Learned estimates of DFT results for known or invented materials (not calculations)

[ML-r²SCAN with hybrid band edges] B₂Si₂O₇ deposited on ML WSe₂ (remark: a learned potential made the glass; this method failed a lab check): electron barrier height = 2.74 eV
[ML-r²SCAN+rVV10] CuMn₂Te₄ in Fd-3m, No. 227: heat of formation = -0.36 eV per atom